Surrogate-model predictions

{"formula": "monoclinic HfO2", "case": "Be interstitial immediately neighbouring a vacancy on the Hf sublattice", "xc": "estimated HSE06", "pair binding energy (v_Hf(0) + Be_i(+2) → v_Hf–Be_i(+2)) [eV]": 1.66}
{"formula": "alpha-Al2O3", "case": "Cl_i-Cu_i pair", "xc": "ML-HSE06", "remark": "shallow levels aren't counted", "thermodynamic charge transition level (+1/0) from the valence band [eV]": 4.13}